The (10-14) face of BaSrPdCu intermetallic (space group R3m, No. 160) was studied in ML-r2SCAN, where its surface energy equals 0.47 J/m2. Within ML-r2SCAN, the (12-1) face of aluminum molybdenum nitride (AlMo4N5) (space group Pm, No. 6) is found to have a surface energy of 2.28 J/m2. The (001) surface of AgGeVO5 (space group C2/c) was studied in ML-r2SCAN, where its surface energy equals 0.64 J/m2. The (010) surface of NiAsTe (space group Immm) was studied in ML-PBEsol, where its surface energy equals 0.42 J/m2. The (211) face of calcium tantalum molybdenum nitride (Ca6Ta5Mo3N16) (space group Amm2, No. 38) was studied in ML-PBEsol, where its surface energy equals 1.73 J/m2. Within ML-r2SCAN, the (111) face of NbRu intermetallic (space group P4/mmm, No. 123) is found to have a surface energy of 2.33 J/m2. The (001) face of MgPd2Ag intermetallic (space group P4/mmm, No. 123) was studied in ML-r2SCAN, where its surface energy equals 1.36 J/m2. Within ML-r²SCAN+rVV10, the (10-10) face of strontium yttrium nickel phosphide (SrYNi2P2) (space group P6_3/mmc, No. 194) is found to have a surface energy of 1.63 J/m2. The (100) face of manganese zinc gallium phosphide (MnZn2Ga2P4) (space group I-42m, No. 121) was studied in ML-r²SCAN+rVV10, where its surface energy equals 0.96 J/m2. Within ML-r2SCAN, the (111) face of scandium titanium oxide (Sc6Ti2O) (space group Pnnm, No. 58) is found to have a surface energy of 1.46 J/m2. Within ML-r²SCAN+rVV10, ordered MgTe0.5S0.5 (110) (space group I-42d, No. 122) is found to have a surface energy of 0.57 J/m2. Within ML-r²SCAN+rVV10, the (010) surface of PbCd2S3 (space group Pmn21) is found to have a surface energy of 0.47 J/m2.